Estimated by a model fitted to DFT

Hf3AlN (001) [Cmcm]/ScRh3 (110) [Pm-3m]; surrogate r2SCAN+rVV10; work of separation: 4.79 J/m²
Ca5P3O12F (0001) [P6_3/m]/BaMg2Bi2 (0001) [P-3m1]; surrogate r2SCAN+rVV10; work of separation: 0.91 J/m²
Co2FeAl (100) [Fm-3m]/iridium oxide (110) [P4_2/mnm]; surrogate r2SCAN+rVV10; work of separation: 3.47 J/m²
molybdenum disilicide (001) [I4/mmm]/Cu2CdSiTe4 (001) [I-42m]; surrogate r2SCAN+rVV10 (remark: this method failed a lab check: work of separation); work of separation: 1.09 J/m²
magnesium silicide (111) [Fm-3m]/Cu2MgSiSe4 (010) [Pmn2_1]; surrogate r2SCAN+rVV10; work of separation: 0.63 J/m²
yttrium disilicide (11-20) [P6/mmm]/calcium magnesium nitride (0001) [P-3m1]; surrogate r2SCAN+rVV10 (remark: this method failed a lab check: work of separation); work of separation: 0.91 J/m²
ZrRh3 (100) [Pm-3m]/copper dialuminide (211) [I4/mcm]; surrogate r2SCAN+rVV10; work of separation: 5.09 J/m²
tantalum trisulfide (10-1) [P2_1/m]/Mo3Ge (110) [Pm-3n]; surrogate r2SCAN+rVV10; work of separation: 2.33 J/m²